# Learned estimates of DFT results for real and hypothetical materials

At the ML-r²SCAN shifted to the HSE06 gap level, N4 Si1 Sr2 Zr1 [#10] shows a birefringence at long wavelengths of 0.184.